Surrogate-model predictions

monoclinic HfO2 in P21/c, As on O's site next to Sr on Hf's site by ML-estimated HSE06 (remark: shallow levels aren't counted) -> energy of the -2/-3 transition above the valence band top 3.18 eV
α-Al2O3, Cr atom at an interstitial site beside a Cl_i interstitial by estimated HSE06 (remark: shallow levels aren't counted) -> transition level above valence band (0/-1) 5.86 eV
4H-SiC, complex of substitutional phosphorus on the carbon sublattice and platinum at a silicon site by surrogate HSE06 (remark: shallow levels aren't counted) -> transition level above valence band (0/-1) 2.03 eV
Si-I, Au on the Si site paired with Au at a Si site by ML-HSE06 (remark: shallow levels aren't counted) -> -1/-2 level relative to the VBM 0.98 eV
Hf0.5Zr0.5O2 in hafnia's polar orthorhombic form, with Hf and Zr in alternate (001) planes, Se_O-Si_Zr pair by ML-predicted HSE06 (remark: shallow levels aren't counted) -> E(+6/+4) − E_VBM 0.85 eV
β-Si3N4, nearest-neighbor pair of tantalum in place of one silicon atom and bromine in place of one nitrogen atom by estimated HSE06 (remark: shallow levels aren't counted) -> -1/-2 ionization level above the VBM 5.34 eV
baddeleyite (ZrO2), As on O's site next to Ni on Zr's site by ML-estimated HSE06 (remark: shallow levels aren't counted) -> position of the -1/-3 level above the VBM 3.21 eV